Rough figures, taken from calculations and perturbed at random

Compound, Symmetry, System, Functional, Remark, Result
monoclinic HfO2, -, vacancy on the O site beside substitutional In on the Hf sublattice, approximate HSE06, -, binding energy for In_Hf(-1) + v_O(0) → In_Hf–v_O(-1) 1.72 eV
HfZrO4, Pc, "nearest-neighbour configuration of Sr at a site normally held by Hf and Al at a site normally held by Hf, an ordered alloy", approximate HSE06, the host may rearrange around Al_Hf–Sr_Hf(-1), charge-conserving binding energy for Al_Hf(-1) + Sr_Hf(0) → Al_Hf–Sr_Hf(-1) 2.24 eV
4H-SiC, -, Ga on Si's site next to P on C's site, approximate HSE06, -, Fermi-level-dependent binding energy at the conduction band's bottom 0.7 eV
theta-Al2O3, -, Hf replacing an Al atom next to a vacant Al site, approximate HSE06, v_Al(+2) can rearrange into a lower defect; the host may rearrange around v_Al(+2), binding energy with the Fermi level at the valence band's top -0.45 eV
wurtzite GaN, -, substitutional Fe on the Ga site in the first coordination shell of the In_Ga substitutional defect, approximate HSE06, -, binding energy (positive if they attract) (between neutral defects) 0.1 eV